Neural-network predictions for known or invented materials:

STa2Te4TlV (space group P2_1), V–Te antisite pair, charge: 0
functional: ML-r²SCAN
total energy change on exchanging the positions of two nearby atoms: 4.11 eV